Approximate values: calculated results with some random noise added.

System: Cu as an interstitial at the interface of In0.5Al0.5As on InP(001) (1.43×10¹⁴ per cm²); functional: approximate HSE06; E(solute at interface) − E(solute in bulk InP): about -0.07 eV.
In this work, the E(solute at interface) − E(solute in bulk GaSb) for interfacial Sb-site P in the InAs/GaSb(001) heterostructure (1.33·10¹⁴ at./cm²) at the approximate HSE06 level is -0.11 eV.
Result for the Si₀.₇₅Ge₀.₂₅/Si(001) heterojunction with C on an interfacial Ge or Si site (0.42·10¹⁴ at./cm²) (remark: the alloy is an ordered stand-in), approximate r2SCAN level, E(solute at interface) − E(solute in bulk Si₀.₇₅Ge₀.₂₅): about -0.09 eV.
The approximate HSE06 E(solute at interface) − E(solute in bulk Al₀.₂₅Ga₀.₇₅N) for Bi in place of N at the interface of Al0.25Ga0.75N on GaN(0001) (2.85×10¹⁴ per cm²) is about -0.41 eV.
According to approximate r2SCAN, the segregation energy relative to bulk silicon for the Si₀.₅Ge₀.₅/Si(110) heterojunction with Bi on an interfacial Ge or Si site (1.19·10¹⁴ at./cm²) (remark: the alloy is an ordered stand-in) equals about 0.01 eV.
In approximate r2SCAN, the E(solute at interface) − E(solute in bulk GaP) associated with Br as an interstitial at the interface of GaP on Si(001) (0.84×10¹⁴ per cm²) is about -0.3 eV.
The approximate HSE06 E(solute at interface) − E(solute in bulk In₀.₂₅Ga₀.₇₅As) for Ga- or In-site Sc at the In₀.₂₅Ga₀.₇₅As-on-GaAs(001) interface (1.56·10¹⁴ at./cm²) is -0.02 eV.
When interstitial F at the In₀.₅Al₀.₅As/InP(001) interface (0.72·10¹⁴ at./cm²) is treated with approximate r2SCAN, the E(solute at interface) − E(solute in bulk In₀.₅Al₀.₅As) is -0.03 eV.
For reference, the approximate HSE06 E(solute at interface) − E(solute in bulk In₀.₂₅Ga₀.₇₅As) for Ga- or In-site Be at the In₀.₂₅Ga₀.₇₅As-on-GaAs(001) interface (1.56·10¹⁴ at./cm²) is 0.05 eV.
In the approximate r2SCAN description of the Br interstitial at the interface between Ge and the Si(111) substrate (1.95·10¹⁴ at./cm²) (remark: another sort of site lies lower), the segregation energy relative to bulk germanium is about -0.01 eV.
Our approximate HSE06 estimate of the E(solute at interface) − E(solute in bulk GaN) for interfacial N-site C in the In₀.₂₅Ga₀.₇₅N/GaN(0001) heterostructure (2.85·10¹⁴ at./cm²) is -0.09 eV.
Q: What is the approximate r2SCAN E(solute at interface) − E(solute in bulk GaAs) for As- or P-site O at the In₀.₅Ga₀.₅P-on-GaAs(001) interface (0.78·10¹⁴ at./cm²)? A: about -0.54 eV.
For interstitial Cl at the Al₀.₂₅Ga₀.₇₅N/GaN(0001) interface (2.85·10¹⁴ at./cm²) (remark: a nearly equal site gives another shift), the approximate HSE06 E(solute at interface) − E(solute in bulk GaN) is -0.17 eV.
With exchange and correlation described by approximate r2SCAN, the E(solute at interface) − E(solute in bulk Si₀.₇₅Ge₀.₂₅) for the Si₀.₇₅Ge₀.₂₅/Si(001) heterojunction with Mg on an interfacial Ge or Si site (1.69·10¹⁴ at./cm²) (remark: the alloy is an ordered stand-in) is 0.0 eV.
For the Si₀.₅Ge₀.₅/Si(110) heterojunction with Zn on an interfacial Ge or Si site (1.19·10¹⁴ at./cm²) (remark: the alloy is an ordered stand-in), the E(solute at interface) − E(solute in bulk Si₀.₅Ge₀.₅) at the approximate r2SCAN level of theory is 0.0 eV.
